Estimates for ideal, clean interfaces

We ran ML-predicted r²SCAN+rVV10 on F-43m GaP(110) on Cmc21 Bi2SiO5(110) and found that its work of separation is 1.31 J/m².
We ran ML-predicted r²SCAN+rVV10 on P6/mmm ThNi2(10-10) on Fm-3m Ir(100) and found that its work of separation is 5.17 J/m².
When P-6m2 MoP(10-10) on I4/mcm CuAl2(101) is calculated with ML-predicted r²SCAN+rVV10, the work of separation is 2.12 J/m².
When K2S (111) covered by InGaN2 (100) [wurtzite (11-20)] is calculated with ML-predicted r²SCAN+rVV10, the work of separation is 0.57 J/m².
When Pnma MoO3(100) on P63mc InN(10-10) is calculated with ML-predicted r²SCAN+rVV10, the work of separation is 0.59 J/m².
We ran ML-predicted r²SCAN+rVV10 on ThOSe (001) covered by bcc W (110) (remark: this method failed a lab check: work of separation) and found that its work of separation is 1.51 J/m².
When Nb2C (100) covered by Ta2Se (001) is calculated with ML-predicted r²SCAN+rVV10, the work of separation is 1.85 J/m².
We ran ML-predicted r²SCAN+rVV10 on Ba3TiS5 (001) covered by LaPd3 (100) (remark: this method failed a lab check: work of separation) and found that its work of separation is 1.3 J/m².